ZrTe2/ML InSe
functional: ML-r²SCAN+rVV10
unrelaxed W_sep: 0.26 J/m2